# Properties predicted by machine learning for real and hypothetical materials (not first-principles results)

* CrMoO3 (space group P2_1/m, monoclinic), Cr–Mo exchange defect, charge: 0: ML-r2SCAN+U energy cost of swapping two nearby atoms 1.54 eV